Estimated by a model fitted to DFT

{"formula": "CdTe", "sg": "F-43m", "case": "Nb in interstitial configuration [0], zinc-blende", "xc": "surrogate r2SCAN", "rate-limiting migration barrier [eV]": 1}
{"formula": "GaN", "sg": "P63mc", "case": "interstitial Cu in charge state +2, wurtzite", "xc": "ML-estimated r2SCAN", "rate-limiting migration barrier [eV]": 0.83}
{"formula": "α-Al2O3", "case": "interstitial Mn atoms in charge state 0", "xc": "ML-estimated r2SCAN", "long-range migration barrier [eV]": 2.38}
{"formula": "zinc-blende BAs", "case": "diffusing Se interstitials in the +1 charge state", "xc": "estimated r2SCAN", "diffusion barrier [eV]": 1.81}
{"formula": "C", "sg": "Fd-3m", "case": "vanadium migration by the interstitial mechanism, diamond-cubic, charge +2", "xc": "surrogate HSE06 hybrid DFT", "migration barrier [eV]": 2.15}
{"formula": "GeO2", "sg": "P3121", "case": "interstitially diffusing Cr in charge state 0, α-quartz", "xc": "surrogate r2SCAN", "rate-limiting migration barrier [eV]": 0.99}
{"formula": "SiC", "sg": "P63mc", "case": "-2 state of vacancy-mediated Ru_C (V_C partner), 4H", "xc": "ML-estimated r2SCAN", "energy barrier for diffusion (excluding formation) [eV]": 4.05}
{"formula": "ZnO", "sg": "P63mc", "case": "migration of interstitial titanium, wurtzite, charge +3", "xc": "ML-predicted r2SCAN", "kinetic barrier to long-range diffusion [eV]": 1.1}